Machine-learning estimates for possibly hypothetical materials:

[ML-r2SCAN+rVV10] Ba8Ni3Pt (R-3m): wavelength (dip in reflectance) = 487 nm